# Output of a DFT surrogate for materials that may not exist (not first-principles results)

We ran ML-r2SCAN with hybrid band edges on amorphous Nb0.9La0.1O2.4 on GaN (remark: a learned potential made the glass; this method failed a lab check) and found that its conduction-band edge of Nb$_{0.9}$La$_{0.1}$O$_{2.4}$ above that of GaN is 0.90 eV. We ran ML-r2SCAN with hybrid band edges on a La$_{0.8}$Zr$_{0.2}$O$_{1.6}$/3C-SiC gate stack (remark: a learned potential made the glass; this method failed a lab check) and found that its conduction-band edge of La$_{0.8}$Zr$_{0.2}$O$_{1.6}$ above that of 3C-SiC is 2.88 eV. We ran ML-r2SCAN with hybrid band edges on an Al$_{0.5}$Si$_{0.5}$O$_{0.39}$N$_{0.91}$/WSe$_{2}$ monolayer gate stack (remark: a learned potential made the glass; this method failed a lab check) and found that its conduction-band edge of Al$_{0.5}$Si$_{0.5}$O$_{0.39}$N$_{0.91}$ above that of WSe$_{2}$ is 1.25 eV. When a Hf$_{0.3}$Zr$_{0.7}$O$_{2}$/Si gate stack is calculated with ML-r2SCAN with hybrid band edges (remark: a learned potential made the glass; this method failed a lab check), the conduction-band edge of Zr$_{0.7}$Hf$_{0.3}$O$_{2}$ above that of Si is 1.17 eV.